Machine-learned estimates follow: all values approximate what the named method would give, and none is a calculation or measurement. Some random noise has been added.

If surrogate r2SCAN is used for interstitial W at the interface that Si(001) forms with Lu5Si3 (remark: an idealized interface), the resulting segregation energy (minimum dopant energy over interface sites minus its energy within the semiconductor) is -2.75 eV.
Surrogate r2SCAN segregation energy (dopant energy at the best interface site minus that inside the semiconductor) for Se on a host lattice site at the interface of Si(110) with an overlayer of YIn3 (remark: an idealized interface): -3.1 eV.
The best-site segregation energy (interface minus semiconductor interior) that surrogate r2SCAN assigns to a single W interstitial at the plane of contact between Nb3Ge and SiGe(110) (remark: an idealized interface) is -2.40 eV.
In the surrogate r2SCAN description of the Sb_Si substitutional defect at the Si(110) face beneath a layer of YB12 (relaxed from COD 2310102) (remark: an idealized interface), the energy of segregation (dopant at the optimal interface site minus dopant in the semiconductor) is -0.6 eV.
Next is interstitial Ni located at the Si(001)/amorphous Zn0.7Zr0.3O1.3 boundary (remark: an idealized interface; a learned potential made the glass), where surrogate r2SCAN puts the dopant segregation energy (best interface site relative to the semiconductor interior, negative if the interface is preferred) at -0.1 eV.
The surrogate r2SCAN functional places the segregation energy (energy change on moving the dopant from inside the semiconductor to its most stable interface site) for the NbRh3/Si(001) heterointerface hosting a single O interstitial (remark: an idealized interface) at -1.30 eV.
We consider an interstitial Na atom at the Pt (fcc)/Si(001) interface (remark: an idealized interface), for which the surrogate r2SCAN segregation energy per dopant atom is -1.29 eV.
As for Mg at a site normally held by Si at the plane of contact between Nb3Rh and Si(110) (remark: an idealized interface), the segregation energy (best interface site versus semiconductor bulk, negative values favour pile-up) with surrogate r2SCAN comes out at -3.6 eV.
Surrogate r2SCAN puts the interface segregation energy (lowest-energy interface site minus semiconductor bulk site) for one Zn atom in place of a host Si atom at the interface of Si(111) with an overlayer of IrGa (remark: an idealized interface) at -1.5 eV.
We consider an interstitial Al atom at the interface of Ge(110) with an overlayer of CuGa2 (remark: an idealized interface), for which the surrogate r2SCAN best-site segregation energy is about -2.3 eV.
Modelling an extra Zr atom between lattice sites in the interfacial region of WSi2/Si(001) (remark: an idealized interface) with surrogate r2SCAN, one finds that the segregation energy (minimum dopant energy over interface sites minus its energy within the semiconductor) is -2.5 eV.
Applied to substitutional Al on the Si site at an interface site in the SrSi/Si(110) stack (remark: an idealized interface), surrogate r2SCAN gives the dopant segregation energy as about -1.4 eV.
With the surrogate r2SCAN functional, the dopant segregation energy for a single W interstitial at the boundary between Si(001) and a film of ScRh3 (remark: an idealized interface) works out to about -3.07 eV.
Within surrogate r2SCAN, the segregation energy per dopant atom for the Ta_i defect at the junction of amorphous Al2O3 and Si(001) (remark: an idealized interface; a learned potential made the glass) comes to about 0.0 eV.
Estimated interfacial segregation energy for an extra Nb atom between lattice sites at the interface that Si(111) forms with Bi (arsenic type) (remark: an idealized interface) (surrogate r2SCAN): -0.6 eV.
The surrogate r2SCAN functional places the interface segregation energy (lowest-energy interface site minus semiconductor bulk site) for the Cu/Si(111) interface with a single Cu interstitial (remark: an idealized interface) at -0.6 eV.
